Output of a DFT surrogate for possibly hypothetical materials:

When Cd(0001) on BeO(10−10) (wurtzite structure) is calculated with ML-r²SCAN+rVV10 with HSE06 band edges, the electron Schottky barrier is 4.84 eV.
When Ti4InGa3O14 (space group C2/m) is calculated with ML-r²SCAN+U and HSE06, the static dielectric constant κ is 53.9.
When Pr2Pt2O7 pyrochlore is calculated with ML-DFT (r2SCAN), the static dielectric constant κ is 15.1.
When the CuAu(101)–LaScO3(010) (orthorhombic perovskite structure) interface is calculated with ML-r²SCAN+rVV10 with HSE06 band edges, the electron Schottky barrier is 3.55 eV.
We ran ML-DFT (r2SCAN) on the (100) surface of Ga3AlN4 (space group I-42m) and found that its ionization potential (IP) is 5.69 eV.
We ran ML-r²SCAN+rVV10 on amorphous hafnium-germanium-tellurium (15 at.% Hf, 42 at.% Ge and 43 at.% Te) (remark: a learned potential made the glass) and found that its mass density is 6.41 g/cm3.
We ran ML-hybrid DFT (HSE06) on KAlGe4Se6S4 (space group C2) and found that its predicted VBM–CBM gap is 2.99 eV.
When amorphous arsenic-selenium-sulfur (43 at.% As, 7 at.% Se and 50 at.% S) is calculated with an ML model of a learned potential, the mass density is 3.19 g/cm3.
We ran ML-HSE06+SOC on the In0.125Al0.875As0.9375P0.0625/GaAsP (18.75% P) interface, strained to AlAs0.75Sb0.25 (001) (remark: this method failed a lab check) and found that its conduction band offset Ec(GaAs0.8125P0.1875) − Ec(In0.125Al0.875As0.9375P0.0625) is -0.25 eV.
When Ag7I2Cl5 (space group Amm2) is calculated with ML-r²SCAN+rVV10, the mh is 1.08 m_0.
When R-3m Bi4Se3(0001) on P3121 GaAsO4(0001) is calculated with ML-r²SCAN+rVV10 with HSE06 band edges (remark: this method failed a lab check), the electron Schottky barrier is 1.20 eV.
We ran an ML model of a dielectric-dependent hybrid+SOC on the β-Al1.25In0.5Ga0.25O3/β-(In0.125Ga0.875)2O3 interface, strained to β-Al1.25In0.25Ga0.5O3 (010) (remark: this method failed a lab check) and found that its conduction band offset Ec(β-In0.25Ga1.75O3) − Ec(β-Al1.25In0.5Ga0.25O3) is -0.63 eV.
We ran ML-DFT (r2SCAN) on a single Nb ↔ C site swap in TaNbC2 (space group P63/mmc) (charge: 0) and found that its site-exchange energy for two neighboring atoms is 11.06 eV.
When β-Al1.25In0.5Ga0.25O3/β-Al0.25In0.25Ga1.5O3 on β-AlGaO3(010) is calculated with an ML model of a dielectric-dependent hybrid+SOC (remark: this method failed a lab check), the valence band offset Ev(β-Al1.25In0.5Ga0.25O3) − Ev(β-Al0.25In0.25Ga1.5O3) is -0.13 eV.
We ran ML-DFT (r2SCAN) on the (001) facet of YPb5 (space group P4/mmm) and found that its specific surface energy is 0.34 J/m^2.
When Ni2TiO2(BO3) (space group Pbam) is calculated with ML-r²SCAN+U, the average electron effective mass is 5.4 m_0.
We ran ML-DFT (r2SCAN) on amorphous Si60Sc31Ti9 oxynitride with 15% N (remark: a learned potential made the glass) and found that its predicted Eg including tail states is 2.71 eV.
When PbTi in contact with Al2O3, with 4.5 O/nm² at the interface is calculated with ML-DFT (r2SCAN) (remark: a learned potential made the glass; this method failed a lab check), the effective gate work function φm,eff is 4.25 eV.
When Sr2NbMoAs5 (space group Cmc21) is calculated with ML-hybrid DFT (HSE06), the predicted VBM–CBM gap is 0.00 eV.
We ran ML-HSE06+SOC on the Ge/AlGaAs (81.25% Al) interface, strained to Si (110) (remark: this method failed a lab check) and found that its conduction band offset Ec(Al0.8125Ga0.1875As) − Ec(Ge) is -0.08 eV.
We ran ML-hybrid DFT (HSE06) on amorphous Ta15.2Si10.8Al5.7O68.3 (remark: a learned potential made the glass) and found that its predicted Eg including tail states is 4.86 eV.
We ran ML-r²SCAN+rVV10 on ZrS2(0001) on top of TlBr(110), coincidence cell 2 (remark: this method failed a lab check) and found that its work of separation per unit area is 0.26 J/m^2.
We ran ML-r²SCAN+rVV10 on Ge2CaSe3 (space group P21/m) (temperature: 300 K) and found that its κ_lat without phonon-isotope scattering is 1.67 W m-1 K-1.
We ran ML-DFT (r2SCAN) on amorphous SiO2/HfO2 with an oxide layer of Po, at 3.6×10¹⁴ cations/cm² (remark: a learned potential made the glass; this method failed a lab check; the HfO2 is largely crystalline) and found that its threshold voltage shift is -0.844 V.